# Neural-network predictions for real and hypothetical materials (not simulated directly)

* Ba(110)/scheelite-type LiYF4(112) interface: ML-r2SCAN+rVV10 with HSE06 band edges electron Schottky barrier 1.99 eV
* Ge17Ga12Te44S27 glass: ML-r2SCAN+rVV10 (remark: a learned potential made the glass) elastic modulus 24.1 GPa
* Ca2CrN3 in P-1, neutral missing calcium atom (VCa), Ca-rich: ML-DFT-r2SCAN formation energy E_f 4.12 eV
* Cs2MnSe2 in P-43m: ML-r2SCAN+rVV10 isotope-pure κph at T = 300 K, averaged over directions (BTE, r2SCAN) 0.83 W m-1 K-1
* Ba16Al7InSi8P8 in P2_1/m: ML-r2SCAN and r2SCAN+rVV10 clamped-ion dielectric permittivity ε(∞) 11.5
* Cs2SnH6 in Fm-3m: ML-DFT-r2SCAN average electron effective mass 0.42 m_e
* MgTe0.625S0.375/GaSb heterostructure, coherently strained to (001)-oriented GaSb: ML-HSE06+SOC (remark: this method failed a lab check) valence band step from GaSb to MgS0.375Te0.625 -1.58 eV
* VTa4O12 in C2/c, at 300 K: ML-DFT-r2SCAN isotopically pure lattice thermal conductivity 4.8 W m-1 K-1